# A fitted model's guesses for real and hypothetical materials (not first-principles results)

compound; space group; case; theory; remark; result
Ti3Pd7; C2/m; (111) surface; ML-r²SCAN; -; work function φ 4.23 eV
Pt12PdV3; #123; -; ML-r²SCAN; -; plasma energy ħω_p 3.95 eV
CsTaSi2Se7; P4bm; (100) surface; ML-r²SCAN; -; ionization energy 5.19 eV
MnCoZn2; I4/mmm; -; ML-r²SCAN; -; plasma energy ħω_p 5.60 eV
CsGeSb; #186; -; ML-r2SCAN+rVV10; -; valence-band hole effective mass 0.317 m_0
AuY3V4; #123; -; ML-r²SCAN; -; ΔE_f -0.07 eV per atom
In3AgP2Se2; #115; O at the P position; ML-HSE; further charges may be stable; (+/0) defect level above the top of the valence band 0.89 eV
SnYSe3; #44; -; ML-r²SCAN; -; resistivity ρ at 300 K 79 μΩ cm
CuNi2Zr; #59; -; ML-r2SCAN+rVV10; -; predicted band gap 0.00 eV
Bi5La3O8I4Br4; #35; B at the Bi position; an ML model of the study of a defect (r2SCAN+rVV10, against HSE06's band edges, with one trapped carrier's self-interaction removed); further charges may be stable; E_f(defect) at E_F = (E_V + E_C)/2 for the most favorable chemical potentials 2.42 eV
amorphous Si0.49Ti0.38Ta0.13O1.401N0.442; -; -; ML-r²SCAN; a learned potential made the glass; formation energy -2.43 eV per atom
NbTl2F6; #2; -; ML-r2SCAN+rVV10; -; ΔE_f -2.79 eV per atom